Approximate values: calculated results with some random noise added.

The short answer is that the approximate r2SCAN with HSE06 band edges ΦBp for Tm on AlP(001) (remark: this method failed a lab check: a barrier's change between two contacts on one III–V crystal; this method failed a lab check: a barrier's change between two nitrides or other such compounds on Si or Ge; 4f levels left out) is 1.9 eV.
As for Fe on SiGe(100), the ΦBp with approximate r2SCAN with HSE06 band edges comes out at 0.5 eV.
This section concerns the PrPt2(100) (Fd-3m)/KPrS2(10-14) (R-3m) interface (remark: this method failed a lab check: a barrier's change between two metals on one substrate; 4f levels left out), whose ΦBp in approximate r2SCAN+rVV10 with HSE06 band edges is about 2.4 eV.
Approximate r2SCAN with HSE06 band edges ΦBp for VRh3 on H-terminated diamond(001) (remark: this method failed its lab check): 0.75 eV.
The approximate r2SCAN+rVV10 with HSE06 band edges data give the ΦBp for the TaC(100)–ML MoTe2 interface (remark: this method failed a lab check: a barrier's change between two contacts, against spectra) as about 1.01 eV.
Note that the approximate r2SCAN with HSE06 band edges ΦBp for Ho on AlAs(110) (remark: this method failed a lab check: a barrier's change between two contacts on one III–V crystal; this method failed a lab check: a barrier's change between two nitrides or other such compounds on Si or Ge; 4f levels left out) is 0.96 eV.
What does approximate r2SCAN with HSE06 band edges give for the ΦBp of TiSb2 on InGaAs2(001) (remark: this method failed its lab check)? 0.8 eV.
The approximate r2SCAN+rVV10 with HSE06 band edges number for the ΦBp of the Zr(10-10) (P63/mmc)/YCrO3(110) (Pnma) interface (remark: this method failed a lab check: a barrier's change between two metals on one substrate) is 3.42 eV.
Our approximate r2SCAN+rVV10 with HSE06 band edges estimate of the ΦBp for the TaN(100) (Fm-3m)/Cu2CdGeTe4(001) (I-42m) interface (remark: this method failed a lab check: a barrier's change between two metals on one substrate) is 0.3 eV.
[approximate r2SCAN with HSE06 band edges] The ΦBp for crystalline MoTc on top of HfO2 (remark: a learned potential made the glass; doubtful) is 4.0 eV.
Checked the approximate r2SCAN with HSE06 band edges ΦBp for Co2Si on AlP(001) (remark: this method failed a lab check: a barrier's change between two contacts on one III–V crystal; this method failed a lab check: a barrier's change between two nitrides or other such compounds on Si or Ge) and got 1.47 eV.
Checked the approximate r2SCAN with hybrid band edges valence-edge offset (hole barrier) for amorphous Al0.7Y0.3O1.5 on 3C-SiC (remark: a learned potential made the glass; this method failed its lab check) and got 2.25 eV.
The approximate r2SCAN with HSE06 band edges prediction for the ΦBp of CoAl on AlGaN2(000-1) (remark: this method failed its lab check) is 2.72 eV.
